{"compound": "Nb3Ga2", "space_group": "P4/mbm", "method": "ML-r²SCAN", "α_V/3 at room temperature [10⁻⁶/K]": 7}
{"compound": "rhombohedral CrAl15Zn8O32", "space_group": "No. 166", "method": "ML-r2SCAN, quasi-harmonic to first order", "direction-averaged linear expansion coefficient α_L(300 K) computed with the r2SCAN functional [10⁻⁶/K]": 5}